Machine-learning estimates, not calculations

Q: What does ML-predicted HSE06 give for a nearest-neighbor pair of a nitrogen atom at an interstitial site and zinc in place of one gallium atom in InGaZnO4 [P2/m] (an ordered alloy)?
A: The energy gain upon Zn_Ga(0) + N_i(+2) → Zn_Ga–N_i(+2) is 1.37 eV.

Q: What does surrogate HSE06 give for Br occupying one O site and the Te-on-O substitution side by side in rutile TiO2?
A: The binding energy of the +7 complex is -0.04 eV.

Q: What does ML-estimated HSE06 give for the Si vacancy and the Mg-on-Si substitution side by side in low quartz (SiO2)?
A: The pair binding energy at total charge -4 is -1.12 eV.

Q: What does ML-HSE06 give for Y on Hf's site next to interstitial Fe in monoclinic HfO2?
A: The binding energy (positive if they attract) (Y_Hf(-1) + Fe_i(+1) → Y_Hf–Fe_i(0)) is 0.42 eV.

Task: estimate the ML-estimated HSE06 result for a complex of a missing In atom and the In vacancy in bixbyite In2O3.
Answer: association energy for v_In(-1) + v_In(0) → v_In–v_In(-1) 1.48 eV

Q: What does ML-HSE06 give for the Al_Si-Cr_i complex in 4H-SiC [P63mc]?
A: The binding energy (positive if they attract) (Al_Si(-1) + Cr_i(0) → Al_Si–Cr_i(-1)) is 0.28 eV.

Q: What does ML-HSE06 give for W substituting for Al and Ge on the Al sublattice side by side in wurtzite AlN?
A: The binding energy with pair and constituents neutral is 1.1 eV.

Task: estimate the ML-predicted HSE06 result for the Mn_Hf substitutional defect directly beside the Hf vacancy in hafnon (HfSiO4).
Answer: pair binding energy (Mn_Hf(+1) + v_Hf(0) → Mn_Hf–v_Hf(+1)) 0.4 eV

Q: What does ML-HSE06 give for substitutional K on the Sn sublattice paired with Li in place of one Sn atom in litharge-type SnO?
A: The binding energy with pair and constituents neutral is 0.5 eV.

Q: What does ML-estimated HSE06 give for a nearest-neighbor pair of an extra, interstitial C atom and Ta replacing a Sc atom in cubic Sc2O3 [Ia-3]?
A: The charge-neutral pair binding energy is 3.52 eV.

Task: estimate the ML-HSE06 result for the 1NN complex of the Cr_i defect with interstitial Fe in α-quartz GeO2 [P3121].
Answer: binding energy of the +2 complex -0.08 eV

Q: What does surrogate HSE06 give for a nearest-neighbor pair of P at an Al site and P on the Al site in α-Al2O3?
A: The energy released by the reaction P_Al(-2) + P_Al(-2) → P_Al–P_Al(-4) is 1.16 eV.